# Learned estimates of DFT results for real and hypothetical materials (not simulated directly)

[ML-DFT-r2SCAN] ZnGa2O4 (Pna21), (100) surface, from the bulk band edges: ionisation energy = 7.03 eV
[ML-DFT-r2SCAN] Ge4Hf2SiTa7(120) slab (P4/m, #83): surface energy per unit area = 2.31 J/m2
[ML-r²SCAN+rVV10] amorphous 51SiO2-28GeO2-21WO3 (mol%) (remark: a learned potential made the glass): energy of formation ΔEf = -2.41 eV atom⁻¹
[ML-r²SCAN+rVV10 with HSE06 band edges] Pna2_1 MgSiN2(010) on top of P2_1/c TaON(100): valence band offset Ev(film) − Ev(substrate) = -0.35 eV